{"compound": "trigonal RbNa5As2", "space_group": "P3m1, trigonal", "method": "ML-r2SCAN+rVV10 shifted to the HSE06 gap", "direct-transition absorption onset at α = 10 × 10⁴ cm⁻¹ [eV]": 1.9}